At the ML-HSE06 + SOC level, the Ge/MgxCd1−xSe (x = 0.0625) interface, pseudomorphic on GaAs(110) (remark: this method failed a lab check) shows a hole barrier from the first layer into the second of 1.16 eV.

According to ML-HSE06 + SOC, ZnSe0.9375Te0.0625/GaAs on GaAs(001) (remark: this method failed a lab check) has a hole barrier from the first layer into the second of -0.75 eV.

At the ML-HSE06 + SOC level, the CdxMg1−xTe (x = 0.875)/CdTe interface, pseudomorphic on In0.375Al0.625Sb(110) (remark: this method failed a lab check) shows a hole barrier from the first layer into the second of -0.08 eV.

At the ML-HSE06 + SOC level, the HgxZn1−xSe (x = 0.1875)/Hg0.375Zn0.3125Cd0.3125S interface, pseudomorphic on ZnSe(001) (remark: this method failed a lab check) shows a hole barrier from the first layer into the second of 0.50 eV.

At the ML-HSE06 + SOC level, In0.25Al0.125Ga0.625As/In0.0625Al0.875Ga0.0625P on InP(110) (remark: this method failed a lab check) shows a hole barrier from the first layer into the second of 0.59 eV.

According to ML-HSE06 + SOC, the In0.5Al0.0625Ga0.4375As/In0.1875Al0.8125As0.4375Sb0.5625 interface, pseudomorphic on InP(001) (remark: this method failed a lab check) has a hole barrier from the first layer into the second of -0.22 eV.

At the ML-HSE06 + SOC level, the GaAs1−xSbx (x = 0.0625)/AlxGa1−xSb (x = 0.6875) interface, pseudomorphic on InP(001) (remark: this method failed a lab check) shows a hole barrier from the first layer into the second of -0.33 eV.

According to ML-HSE06 + SOC, the Ru/Si1−xGex (x = 0.0625) interface, pseudomorphic on Ge0.9Sn0.1(001) (remark: this method failed a lab check) has a hole barrier from the first layer into the second of -0.28 eV.

At the ML-HSE06 + SOC level, In0.0625Al0.9375P/Al0.75Ga0.25As0.375P0.625 on GaAs(001) (remark: this method failed a lab check) shows a hole barrier from the first layer into the second of -0.27 eV.

According to ML-HSE06 + SOC, the AlxGa1−xAs (x = 0.8125)/InxAl1−xP (x = 0.625) interface, pseudomorphic on In0.625Al0.375As(001) (remark: this method failed a lab check) has a hole barrier from the first layer into the second of 0.24 eV.

At the ML-HSE06 + SOC level, Si0.8125Ge0.1875/Zn0.3125Mg0.6875S0.8125Te0.1875 on GaAs(110) (remark: this method failed a lab check) shows a hole barrier from the first layer into the second of 1.44 eV.

At the ML-HSE06 + SOC level, the AlxGa1−xSb (x = 0.875)/ZnxMg1−xSe (x = 0.375) interface, pseudomorphic on InAs(001) (remark: this method failed a lab check) shows a hole barrier from the first layer into the second of 1.69 eV.

At the ML-HSE06 + SOC level, the GaAs/Zn0.5Mg0.5S0.25Te0.75 interface, pseudomorphic on GaSb(001) (remark: this method failed a lab check) shows a hole barrier from the first layer into the second of 0.82 eV.

According to ML-HSE06 + SOC, the In0.1875Al0.125Ga0.6875N/In0.3125Al0.4375Ga0.25N interface, pseudomorphic on GaN(10−10) (remark: this method failed a lab check) has a hole barrier from the first layer into the second of 0.04 eV.

According to ML-HSE06 + SOC, Cd0.25Mg0.75S0.625Se0.375/In0.875Ga0.125As on InP(001) (remark: this method failed a lab check) has a hole barrier from the first layer into the second of -1.80 eV.

At the ML-HSE06 + SOC level, In0.9375Al0.0625As0.5625P0.4375/In0.4375Al0.5Ga0.0625As on InP(001) (remark: this method failed a lab check) shows a hole barrier from the first layer into the second of 0.11 eV.

At the ML-HSE06 + SOC level, InP/MgSe on Al0.3125Ga0.6875Sb(001) (remark: this method failed a lab check) shows a hole barrier from the first layer into the second of 1.34 eV.

According to ML-HSE06 + SOC, the In0.3125Ga0.6875As0.125Sb0.875/In0.5Al0.5As0.1875Sb0.8125 interface, pseudomorphic on GaAs0.625P0.375(110) (remark: this method failed a lab check) has a hole barrier from the first layer into the second of 0.24 eV.

According to ML-HSE06 + SOC, GaAs/Si0.03125Ge0.96875 on AlP0.625Sb0.375(001) (remark: this method failed a lab check) has a hole barrier from the first layer into the second of -0.54 eV.

According to ML-HSE06 + SOC, the InxGa1−xAs (x = 0.1875)/GaAs interface, pseudomorphic on GaP(001) (remark: this method failed a lab check) has a hole barrier from the first layer into the second of 0.09 eV.

According to ML-HSE06 + SOC, Al0.5625Ga0.4375Sb/In0.625Al0.375P on AlSb(001) (remark: this method failed a lab check) has a hole barrier from the first layer into the second of 0.57 eV.

At the ML-HSE06 + SOC level, In0.4375Ga0.5625As0.625P0.375/In0.4375Al0.4375Ga0.125As0.3125P0.6875 on GaAs(001) (remark: this method failed a lab check) shows a hole barrier from the first layer into the second of 0.45 eV.

At the ML-HSE06 + SOC level, the Zn0.375Mg0.625S0.4375Te0.5625/ZnSe1−xTex (x = 0.875) interface, pseudomorphic on In0.5Al0.5As(001) (remark: this method failed a lab check) shows a hole barrier from the first layer into the second of -0.70 eV.

According to ML-HSE06 + SOC, the GaAs1−xPx (x = 0.625)/InAs interface, pseudomorphic on GaAs0.5625Sb0.4375(110) (remark: this method failed a lab check) has a hole barrier from the first layer into the second of -0.28 eV.